Predictions of a model fitted to DFT

Within ML-DFT-r2SCAN, Nb3Al deposited on a-HfSiO4, with 4.5 interfacial O atoms per nm² (remark: a learned potential made the glass; this method failed a lab check) is found to have an EWF of 4.3 eV.